| compound | method | remark | Schottky barrier Φn [eV] |
|---|---|---|---|
| monolayer GeSe on VSe2 | ML-r2SCAN+rVV10 with HSE06 band edges | this method failed a lab check | 1.68 |
| 1L PtS2 contacted by AuIn2 (111) | ML-r2SCAN+rVV10 with HSE06 band edges | this method failed a lab check | 0.81 |
| monolayer arsenene on Sn(101) | ML-r2SCAN+rVV10 with HSE06 band edges | this method failed a lab check | 0.70 |
| monolayer SnSe on Nb2CS2 | ML-r2SCAN+rVV10 with HSE06 band edges | this method failed a lab check | 1.57 |
| 1L arsenene contacted by Mo (110) | ML-r2SCAN+rVV10 with HSE06 band edges | this method failed a lab check | 0.83 |
| 1L InSe contacted by Ni (100) | ML-r2SCAN+rVV10 with HSE06 band edges | this method failed a lab check | 0.58 |
| 1L WSi2N4 contacted by ZrC (100) | ML-r2SCAN+rVV10 with HSE06 band edges | this method failed a lab check | 0.73 |
| 1L WSe2 contacted by ZrSiTe | ML-r2SCAN+rVV10 with HSE06 band edges | this method failed a lab check | 1.43 |
| 1L InSe contacted by Sb (01-12) | ML-r2SCAN+rVV10 with HSE06 band edges | this method failed a lab check | 0.28 |
| 1L MoS2 contacted by Mo (110) | ML-r2SCAN+rVV10 with HSE06 band edges | this method failed a lab check | 0.75 |
| 1L WSi2N4 contacted by Rh (110) | ML-r2SCAN+rVV10 with HSE06 band edges | this method failed a lab check | 0.72 |
| 1L HfS2 contacted by Pt3Sn (111) | ML-r2SCAN+rVV10 with HSE06 band edges | this method failed a lab check | 0.44 |
| 1L phosphorene contacted by ZrSiSe | ML-r2SCAN+rVV10 with HSE06 band edges | this method failed a lab check | 0.95 |
| monolayer α-In2Se3 (octahedral In down) on Ag(100) | ML-r2SCAN+rVV10 with HSE06 band edges | this method failed a lab check | -0.55 |
| 1L WSe2 contacted by VS2 | ML-r2SCAN+rVV10 with HSE06 band edges | this method failed a lab check | 1.75 |
| 1L WSe2 contacted by HfSiS | ML-r2SCAN+rVV10 with HSE06 band edges | this method failed a lab check | 1.27 |